Estimated by a model fitted to DFT

{"formula": "wurtzite AlN", "sg": "P6₃mc, #186", "case": "complex formed by substitutional Cl on the N site and H at an interstitial site", "xc": "ML-predicted HSE", "remark": "shallow levels aren't counted", "ε(3+/+) − Ev [eV]": 1.94}
{"formula": "baddeleyite-type HfO₂", "case": "complex formed by substitutional Si on the O site and substitutional Zr on the Hf site", "xc": "estimated HSE", "remark": "shallow levels aren't counted", "ε(6+/4+) − Ev [eV]": 2.04}
{"formula": "alpha-quartz SiO₂", "sg": "P3₂21, #154", "case": "complex formed by substitutional As on the Si site and substitutional Nb on the Si site", "xc": "ML-estimated HSE", "Eb (As_Si (q = -1) + Nb_Si (q = 0) → (As_Si-Nb_Si) (q = -1), positive if bound) [eV]": 1.12}
{"formula": "cubic diamond (C)", "case": "complex formed by a single vacancy and Ni at an interstitial site", "xc": "ML-estimated HSE", "Eb (V_C (q = -1) + Niᵢ (q = 0) → (V_C-Niᵢ) (q = -1), positive if bound) [eV]": 6.17}
{"formula": "m-ZrO₂", "case": "complex formed by substitutional W on the Zr site and H at an interstitial site", "xc": "ML-estimated HSE", "Eb (W_Zr (q = +2) + Hᵢ (q = +1) → (W_Zr-Hᵢ) (q = +3), positive if bound) [eV]": -0.12}
{"formula": "ZnGaInO₄", "sg": "P2/m, #10", "case": "complex formed by substitutional Cd on the Ga site and substitutional W on the Zn site, modeled as an ordered alloy", "xc": "ML-predicted HSE", "Eb (Fermi energy at mid-gap, positive if bound) [eV]": 1.3}
{"formula": "c-BN", "case": "complex formed by substitutional La on the B site and substitutional Na on the B site", "xc": "ML-estimated HSE", "remark": "shallow levels aren't counted", "ε(−/2−) − Ev [eV]": 2.65}
{"formula": "α-Al₂O₃", "case": "complex formed by substitutional Cu on the Al site and H at an interstitial site", "xc": "ML-HSE", "Eb (Cu_Al (q = +1) + Hᵢ (q = +1) → (Cu_Al-Hᵢ) (q = +2), positive if bound) [eV]": 0.23}
{"formula": "β-Si₃N₄", "case": "complex formed by substitutional B on the Si site and substitutional Zr on the Si site", "xc": "surrogate HSE", "remark": "shallow levels aren't counted", "ε(−/2−) − Ev [eV]": 4.94}
{"formula": "3C-SiC", "sg": "F-43m", "case": "Cl on C's site next to Cl on C's site", "xc": "ML-estimated HSE", "Eb (Cl_C (q = +1) + Cl_C (q = +2) → (Cl_C-Cl_C) (q = +3), positive if bound) [eV]": -0.26}
{"formula": "alpha-GaN", "case": "complex formed by substitutional Hf on the Ga site and Ni at an interstitial site", "xc": "ML-HSE", "remark": "shallow levels aren't counted", "ε(2+/+) − Ev [eV]": 1.26}
{"formula": "rutile GeO₂", "case": "complex formed by a Ge vacancy and C at an interstitial site", "xc": "ML-HSE", "remark": "shallow levels aren't counted", "ε(3+/2+) − Ev [eV]": 0.48}
{"formula": "alpha-Ge", "case": "complex formed by Cu at an interstitial site and Fe at an interstitial site", "xc": "surrogate HSE", "Eb (neutral defects, positive if bound) [eV]": 0.25}
{"formula": "β-Ga2O3", "sg": "C2/m", "case": "vacancy of O next to interstitial Li", "xc": "surrogate HSE", "remark": "shallow levels aren't counted", "ε(3+/+) − Ev [eV]": 2.39}
{"formula": "ZrHfO₄", "sg": "Pc, #7", "case": "complex formed by substitutional Al on the Zr site and substitutional In on the Zr site, modeled as an ordered alloy", "xc": "ML-predicted HSE", "Eb (Al_Zr (q = 0) + In_Zr (q = 0) → (Al_Zr-In_Zr) (q = 0), positive if bound) [eV]": 1.26}
{"formula": "diamond cubic Si", "sg": "Fd-3m", "case": "Cl on Si's site next to interstitial Fe", "xc": "surrogate HSE", "remark": "shallow levels aren't counted", "ε(2+/+) − Ev [eV]": 0.36}